ML estimates.

Task: estimate the ML-HSE06 result for tetragonal WCrFeO6 [P4_2nm].
Answer: predicted smallest direct band-gap energy Eg,dir 2.78 eV

Q: What does ML-r2SCAN+U give for orthorhombic MnBiCa2S6 [Cmc2_1] (for T = 300 K)?
A: The median τph (heat carriers) is 7.0 ps.

Q: What does ML-r2SCAN give for the V_{La}[0] defect in tetragonal Zn4Sc5La [P4/mmm] (La-rich growth conditions)?
A: The E_f (unrelaxed) is 1.76 eV.

Task: estimate the ML-r2SCAN shifted to the HSE06 gap + spin-orbit coupling result for GaVO4 [P212121].
Answer: refractive-index anisotropy at 589 nm 0.0237

Q: What does ML-r2SCAN+rVV10 give for trigonal Ga2Mg2Te2O3 [P-3m1]?
A: The first-order pressure coefficient of the electronic gap is -13 meV/GPa.

Q: What does ML-r2SCAN give for monoclinic Pb2GaIn8 [C2/m]?
A: The imaginary part of the interband dielectric function at 1 eV is 74.

Task: estimate the ML-r2SCAN+U result for trigonal PaCrRaO6 [P312].
Answer: ΔE to next VB (same spin) 0.767 eV

Q: What does ML-r2SCAN+U give for triclinic Bi3Fe4ScO12 [P1]?
A: The vibrational contribution to the free energy at 600 K is -71 meV/atom.